These calculated values have been blurred a little, so none is exact.

Checked the approximate HSE06+SOC VBO (Al0.125Ga0.875Sb relative to InAs) for the Ga0.875Al0.125Sb–indium arsenide heterointerface grown on InAs(001) and got 0.47 eV.
For Mn_Al or Mn_In at the In0.5Al0.5As/InP(001) interface (1.43×10¹⁴ cm⁻²), the impurity energy difference (In0.5Al0.5As bulk minus InP bulk) at the approximate HSE06 level of theory is -0.10 eV.
Approximate r2SCAN | vacancy-mediated aluminum diffusion on the silver sublattice in Ag (silver) (No. 225, fcc) | E_bind of the vacancy-impurity complex (attractive if > 0) | 0.04 eV
Here the interfacial segregation energy relative to bulk Al0.25Ga0.75N for Mg_Al or Mg_Ga at the Al0.25Ga0.75N/GaN(0001) interface (2.85×10¹⁴ cm⁻²) is given by approximate r2SCAN as -0.08 eV.
The approximate r2SCAN impurity energy difference (Al0.5Ga0.5As bulk minus GaAs bulk) for O replacing As at the interface between Al0.5Ga0.5As and the GaAs(001) substrate (1.56×10¹⁴ cm⁻²) is about -1.08 eV.
Result for nitrogen on the oxygen site complexed with the hydrogen interstitial in monoclinic hafnium oxide (remark: the host may rearrange around N_O–H_i(+6); N_O–H_i(+6) may not be converged; the host may rearrange around N_O–H_i(+5); N_O–H_i(+5) may not be converged), approximate HSE06 level, trap level Et − Ev (+6/+5): about 0.00 eV.
If you need the VBO (KNbO3 relative to SrZrO3) for KNbO3/SrZrO3 on KTaO3(001), approximate dielectric-dependent hybrid+SOC gives 0.5 eV.
Q: What is the approximate r2SCAN (VASP, relaxed) dopant segregation energy referenced to the bulk for gallium in place of silicon on the film side of the interface between amorphous Ti0.50(Si,Ge)0.50 and the underlying Si0.5Ge0.5 (site 8, surrounded by 6 Ti and 2 Si, sample 4)? A: -0.22 eV.
The approximate HSE06 pair binding energy (> 0 is attractive) for neutral pair from neutral constituents for a carbon antisite on the silicon site complexed with phosphorus on the silicon site in 3C-silicon carbide is about -0.58 eV.
For a vacancy of O next to interstitial H in Cu2O (Pn-3m), approximate HSE06 gives the pair binding energy (> 0 is attractive) for neutral pair from neutral constituents as about 0.1 eV.
Going by approximate r2SCAN, the ΔE relative to the closest pair (lowest found, q = -1, d = 3.56 Å) for a substitutional beryllium dopant complexed with a substitutional phosphorus dopant in C (carbon) (No. 227) should be about 0.59 eV.
The short answer is that the approximate r2SCAN+rVV10 with HSE06 band edges CBO (HfSeS relative to MoTe2) for the HfSeS/molybdenum ditelluride vdW heterojunction is -0.61 eV.
System: crystalline Os3Pt on amorphous HfSiO4 with 2 O/nm² between them (remark: a learned potential made the glass); functional: approximate r2SCAN; rigid work of separation: 1.20 J/m².
Our approximate r2SCAN+rVV10 with HSE06 band edges estimate of the VBO (MoSi2N4 relative to CdCl2) for CdCl2 on MoSi2N4 (remark: this method failed a lab check: barrier for holes) is about 3.7 eV.
